# Machine-learning estimates for possibly hypothetical materials (not first-principles results)

Calculations on Ba8Y3Sc3Zn2Ag2 [C2/m] with ML-r²SCAN yield an E$_{form}$ of -0.02 eV atom⁻¹. With ML-HSE06, we obtain for PtScP [F-43m] an estimated bandgap of 0.76 eV. Calculations on amorphous Zn82Hf9Ga9 oxide with ML-r2SCAN+rVV10 (remark: a learned potential made the glass) yield a gravimetric density of 6.03 g/cm3. With ML-r2SCAN+rVV10, we obtain for a-Bi–W–O (19.8 at.% Bi, 12.6 at.% W and 67.6 at.% O) (remark: a learned potential made the glass) a Young's modulus of 41.2 GPa.